Approximate values from a learned model for known or invented materials (not first-principles results):

formula, symmetry, functional, reflectance at 550 nm [%]
NiCu4Al5, C2/m, ML-r²SCAN, 50.3